At the ML-r2SCAN+rVV10 level, Ga9SiAs7Se17 (space group R3m) shows a B0 of 31.3 GPa.
At the ML-r2SCAN, from the Fermi surface level, LaRuSi (space group P6̄2m, no. 189) shows a direction-averaged plasma frequency of 2.52 eV.
At the ML-r2SCAN+rVV10 level, CuK₂BiS₂ (112) (space group I4̄m2, no. 119) shows an ionization energy of 3.33 eV.
At the ML-PBEsol with spin–orbit coupling level, CuAg₃SnPt₂ (space group Cm, no. 8) shows a room-temperature resistivity of 8.1 μΩ·cm.